ML estimates (not simulated directly).

Formula & Symmetry & Method & Bulk modulus [GPa] \\
\hline
Cs1 K7 Mg6 Rh12 Sn3 Ti3 & P4/mmm, no. 123 & ML-r²SCAN & 24.8 \\
Nb3AsN & Cmcm & ML-r²SCAN & 227 \\
Ge2 In1 Ir4 & I4/mmm, no. 139 & ML-r²SCAN & 207 \\
Cr8Ga7Ge5 & P3m1 & ML-r²SCAN & 84 \\